# ML estimates for materials that may not exist (not simulated directly)

orthorhombic YMgPdPt₇Rh₂ (Imm2, #44) by ML-DFT (r2SCAN) => solar absorptance of an opaque sample 30.8 %
Sc2AsP (P4/mmm) by ML-DFT (r2SCAN) => solar absorptance of an opaque sample 58.3 %
hexagonal SrCaPt₈B₂ (P6/mmm, #191) by ML-DFT (r2SCAN) => solar absorptance of an opaque sample 39.3 %
hexagonal Sr₆Sn₂Si (P6̄2m, #189) by ML-DFT (r2SCAN) => solar absorptance of an opaque sample 54.9 %
trigonal BaCaF₂Sn₂ (P3̄m1, #164) by ML-DFT (r2SCAN) => solar absorptance of an opaque sample 55.0 %
orthorhombic CuPd₂Ge₂ (Cmc2₁, #36) by ML-DFT (r2SCAN) => solar absorptance of an opaque sample 36.1 %
orthorhombic Ta₆CuSi₂Mo₃ (Pmmm, #47) by ML-DFT (r2SCAN) => solar absorptance of an opaque sample 40.5 %
monoclinic SnPt₂GaP (P2₁/c, #14) by ML-DFT (r2SCAN) => solar absorptance of an opaque sample 42.5 %
orthorhombic O₆VRh₅ (Immm, #71) by ML-DFT (r2SCAN) => solar absorptance of an opaque sample 46.2 %
cubic TaFe₃OsPt (F4̄3m, #216) by ML-DFT (r2SCAN) => solar absorptance of an opaque sample 38.1 %
hexagonal BaVAg (P6̄2m, #189) by ML-DFT (r2SCAN) => solar absorptance of an opaque sample 46.9 %
orthorhombic Nb₂Sb₁₈Pt₃Rh₄ (Cmce, #64) by ML-r2SCAN+rVV10 => solar absorptance of an opaque sample 45.5 %
Cu2Ag7Al2 (C2/m) by ML-DFT (r2SCAN) => solar absorptance of an opaque sample 21.6 %
Pd6W5Ge (Immm) by ML-DFT (r2SCAN) => solar absorptance of an opaque sample 35.8 %
triclinic Cr₂Ni₉Ir (P1̄, #2) by ML-DFT (r2SCAN) => solar absorptance of an opaque sample 30.1 %
rhombohedral Sc₃Mg₃Pd₂ (R3m, #160) by ML-DFT (r2SCAN) => solar absorptance of an opaque sample 38.2 %
tetragonal VPdMg₂ (P4/mmm, #123) by ML-DFT (r2SCAN) => solar absorptance of an opaque sample 39.8 %
monoclinic Sr₃Al₆Bi₇Pt₂ (C2/m, #12) by ML-r2SCAN+rVV10 => solar absorptance of an opaque sample 48.6 %
RuPtGa2 (Cmme) by ML-DFT (r2SCAN) => solar absorptance of an opaque sample 48.2 %
Ca2Cd3PtSb4 (P-4m2) by ML-DFT (r2SCAN) => solar absorptance of an opaque sample 48.7 %
BaY5Ag6 (P2/m) by ML-DFT (r2SCAN) => solar absorptance of an opaque sample 40.0 %
Sc6Ru5Ir (Immm) by ML-DFT (r2SCAN) => solar absorptance of an opaque sample 39.8 %
cubic Rh₆Zn₂B (Fm3̄m, #225) by ML-DFT (r2SCAN) => solar absorptance of an opaque sample 27.7 %
Zn3Ga4Cu9F8 (P21/m) by ML-DFT (r2SCAN) => solar absorptance of an opaque sample 49.8 %